{"compound": "V-Ag-Au-Zn compound VAgAu2Zn2", "space_group": "P-3m1", "method": "ML-r2SCAN", "ħω_p [eV]": 3.9}
{"compound": "Y-Mg-Sc-Al compound Y8MgSc3Al2", "space_group": "P2/m", "method": "ML-r2SCAN", "ħω_p [eV]": 1.6}
{"compound": "platinum gallium germanide (Pt3GaGe5)", "space_group": "Pmn21", "method": "ML-r2SCAN", "ħω_p [eV]": 4.1}
{"compound": "zinc gallium antimonide (Zn2Ga6Sb)", "space_group": "P4/mmm", "method": "ML-r2SCAN", "ħω_p [eV]": 8.5}
{"compound": "V3GaNiRuS8", "space_group": "C2/m", "method": "ML-r2SCAN+rVV10, from the Fermi surface", "mean plasma energy ħω_p [eV]": 0.6}
{"compound": "iron cobalt silicide (Fe2CoSi)", "space_group": "P4/mmm", "method": "ML-r2SCAN", "ħω_p [eV]": 5.1}
{"compound": "Sr-Ca-Ni-Bi compound SrCaNi2Bi2", "space_group": "P-3m1", "method": "ML-r2SCAN", "ħω_p [eV]": 3.4}
{"compound": "tin yttrium selenide (Sn6YSe8)", "space_group": "Fm-3m", "method": "ML-r2SCAN+rVV10", "ħω_p [eV]": 2.3}
{"compound": "V-Co-Rh-Ga compound VCoRhGa", "space_group": "I-4m2", "method": "ML-r2SCAN", "ħω_p [eV]": 2.6}
{"compound": "Hf-Co-Rh-In compound HfCoRhIn", "space_group": "F-43m", "method": "ML-r2SCAN", "ħω_p [eV]": 3.5}
{"compound": "CaPdPtY2", "space_group": "I-4m2", "method": "ML-r2SCAN", "ħω_p [eV]": 3.5}
{"compound": "scandium platinum germanide (ScPtGe)", "space_group": "P63mc", "method": "ML-r2SCAN", "ħω_p [eV]": 4.1}